MnPa2MoO8 (Cmmm, #65); ML-r2SCAN shifted to the HSE06 gap; estimated optical absorption onset relative to Eg 0.29 eV
Hf2(PO4)2(SeO4) (Cc); ML-r2SCAN shifted to the HSE06 gap; estimated optical absorption onset relative to Eg 0.25 eV
SrCaZnAsP (Cmc21); ML-r2SCAN shifted to the HSE06 gap; estimated optical absorption onset relative to Eg 0.41 eV
CaRuP4O12 (C2/c, #15); ML-r2SCAN+U shifted to the HSE06 gap; estimated optical absorption onset relative to Eg 0.25 eV
In3SbS6 (P21/m); ML-r2SCAN+rVV10 shifted to the HSE06 gap; estimated optical absorption onset relative to Eg 0.21 eV
ZnP4Se2 (Pnma); ML-r2SCAN+rVV10 shifted to the HSE06 gap; estimated optical absorption onset relative to Eg 0.32 eV
NaLiYCl5 (P-1); ML-r2SCAN+rVV10 shifted to the HSE06 gap; estimated optical absorption onset relative to Eg 0.15 eV
NiH8C11N2O13 (P21/c, #14); ML-r2SCAN+rVV10 shifted to the HSE06 gap; estimated optical absorption onset relative to Eg 0.18 eV
K3Ba4(CO3)3F5 (P63mc, #186); ML-r2SCAN shifted to the HSE06 gap; estimated optical absorption onset relative to Eg 0.59 eV
Ca4Cu2O7 (P21/c, #14); ML-r2SCAN shifted to the HSE06 gap; estimated optical absorption onset relative to Eg 0.14 eV
Ag3Fe(NbO4)2 (C2/m, #12); ML-r2SCAN+U shifted to the HSE06 gap; estimated optical absorption onset relative to Eg 0.16 eV
LiMg3NiO5 (Cm, #8); ML-r2SCAN+U shifted to the HSE06 gap; estimated optical absorption onset relative to Eg 0.19 eV
Na2ZnAlCl7 (Imma, #74); ML-r2SCAN shifted to the HSE06 gap; estimated optical absorption onset relative to Eg 0.45 eV
Ca2La2ZnSn3O12 (P21/c, #14); ML-r2SCAN shifted to the HSE06 gap; estimated optical absorption onset relative to Eg 0.49 eV
C15H14Br2N2O3 (P-1, #2); ML-r2SCAN shifted to the HSE06 gap; estimated optical absorption onset relative to Eg 0.05 eV
MgMn4O8 (C2, #5); ML-r2SCAN+U shifted to the HSE06 gap; estimated optical absorption onset relative to Eg 0.33 eV
Mo9H10ClFO2S (P-1, #2); ML-r2SCAN+rVV10 shifted to the HSE06 gap; estimated optical absorption onset relative to Eg 0.11 eV
SrCd2Se2S (Cmc21); ML-r2SCAN+rVV10 shifted to the HSE06 gap; estimated optical absorption onset relative to Eg 0.11 eV
Rb2Li2PaSe6 (C2/m); ML-r2SCAN+rVV10 shifted to the HSE06 gap; estimated optical absorption onset relative to Eg 0.10 eV
C8H10RbNO6S (P-1, #2); ML-r2SCAN+rVV10 shifted to the HSE06 gap; estimated optical absorption onset relative to Eg 0.04 eV
Y4O4S3 (Amm2, #38); ML-r2SCAN shifted to the HSE06 gap; estimated optical absorption onset relative to Eg 0.54 eV
La2AuAlSe5 (Cmc21, #36); ML-r2SCAN+rVV10 shifted to the HSE06 gap; estimated optical absorption onset relative to Eg 0.31 eV
KMgZrF7 (P21/c); ML-r2SCAN shifted to the HSE06 gap; estimated optical absorption onset relative to Eg 0.07 eV
BaGa2O4 (barium gallate) (C2, #5); ML-r2SCAN shifted to the HSE06 gap; estimated optical absorption onset relative to Eg 0.07 eV
SrCa2F6 (P-3m1, #164); ML-r2SCAN+rVV10 shifted to the HSE06 gap; estimated optical absorption onset relative to Eg 0.20 eV
AsBrF2 (Pca21, #29); ML-r2SCAN shifted to the HSE06 gap; estimated optical absorption onset relative to Eg 0.11 eV
C6H16I2O2Pt (C2/c); ML-r2SCAN+rVV10 shifted to the HSE06 gap; estimated optical absorption onset relative to Eg 0.12 eV
NiAl2HfO6 (R3, #146); ML-r2SCAN+U shifted to the HSE06 gap; estimated optical absorption onset relative to Eg 0.04 eV
SrCu2P2 (P-3m1, #164); ML-r2SCAN shifted to the HSE06 gap; estimated optical absorption onset relative to Eg 0.63 eV
Cu2CoMoO4 (Cc, #9); ML-r2SCAN+U shifted to the HSE06 gap; estimated optical absorption onset relative to Eg 0.13 eV
CdCl2 (cadmium chloride) (R-3m, #166); ML-r2SCAN+U+rVV10 shifted to the HSE06 gap; estimated optical absorption onset relative to Eg 0.29 eV
Mn(NH3)2I2 (C2/m, #12); ML-r2SCAN+rVV10 shifted to the HSE06 gap; estimated optical absorption onset relative to Eg 0.37 eV